Predictions of a model fitted to DFT for possibly hypothetical materials

ML-r²SCAN with HSE06 band edges gives a S-for-O substitution in TiPdO4 (No. 1) (under the most favorable growth conditions for the defect) (remark: further charges may be stable) a defect formation energy with E_F halfway between the VBM and CBM of 4.90 eV. ML-r²SCAN with HSE06 band edges predicts that a Pm-for-Ga substitution in Ga7AlO12 (No. 2) (under the most favorable growth conditions for the defect) (remark: further charges may be stable) has a defect formation energy with E_F halfway between the VBM and CBM of 2.07 eV. ML-r²SCAN with HSE06 band edges predicts that a F-for-Se substitution in CuZn2AlSe4 (No. 121) (under the most favorable growth conditions for the defect) (remark: further charges may be stable) has a defect formation energy with E_F halfway between the VBM and CBM of 2.24 eV. ML-r²SCAN with HSE06 band edges gives a Na-site vacancy in NaLaGa4S8 (No. 70) (under the most favorable growth conditions for the defect) (remark: further charges may be stable) a defect formation energy with E_F halfway between the VBM and CBM of 0.28 eV. an ML model of the study of a defect (r²SCAN, against HSE06's band edges) gives interstitial H in CaHf2O5 (No. 14) (remark: further charges may be stable) a defect formation energy E_f (E_F at midgap, most favorable chemical potentials) of 0.83 eV. ML-r²SCAN with HSE06 band edges gives F on O's site in BaNiO3 (P63/mmc) (in the growth that favours it most) (remark: further charges may be stable) a defect formation energy with E_F halfway between the VBM and CBM of 0.63 eV. ML-r²SCAN+rVV10 with HSE06 band edges gives a Pd-for-Se substitution in Ag2BeSnSe4 (No. 82) (under the most favorable growth conditions for the defect) (remark: further charges may be stable) a defect formation energy with E_F halfway between the VBM and CBM of 1.78 eV. ML-r²SCAN with HSE06 band edges predicts that a Li-for-Zn substitution in La3Y3ZnCd2O12 (No. 63) (under the most favorable growth conditions for the defect) (remark: further charges may be stable) has a defect formation energy with E_F halfway between the VBM and CBM of 0.11 eV. ML-r²SCAN with HSE06 band edges gives interstitial H in CaV2O6 (C2/m) (in the growth that favours it most) (remark: further charges may be stable) a defect formation energy with E_F halfway between the VBM and CBM of -0.16 eV. ML-r²SCAN+rVV10 with HSE06 band edges predicts that a Sm-for-Ga substitution in GaP (No. 216) (under the most favorable growth conditions for the defect) (remark: further charges may be stable) has a defect formation energy with E_F halfway between the VBM and CBM of 2.81 eV. ML-r²SCAN+rVV10 with HSE06 band edges gives a Sb self-interstitial in Ca4GaSb (No. 62) (under the most favorable growth conditions for the defect) (remark: further charges may be stable) a defect formation energy with E_F halfway between the VBM and CBM of 1.79 eV. ML-r²SCAN with HSE06 band edges gives a Te-site vacancy in ZnTe (No. 156) (under the most favorable growth conditions for the defect) (remark: further charges may be stable) a defect formation energy with E_F halfway between the VBM and CBM of 2.39 eV.